Surrogate-model predictions

{"compound": "ScPt(110) (Pm-3m) deposited on MoO2(100) (P21/c)", "method": "surrogate r2SCAN+rVV10", "work of interfacial separation [J m-2]": 2.73}
{"compound": "P63/mmc NiAs(10-10) on P6/mmm HfB2(10-11)", "method": "surrogate r2SCAN+rVV10", "work of interfacial separation [J m-2]": 2.29}